Calculated results with some random noise added

approximate DFT-HSE06 predicts that Fᵢ-La_Hf in baddeleyite-type hafnium dioxide (remark: the host may rearrange around La_Hf–F_i(0); the host may rearrange around F_i(0); F_i can rearrange into a lower defect) has a pair binding energy for neutral defects (positive = bound) of 2.73 eV.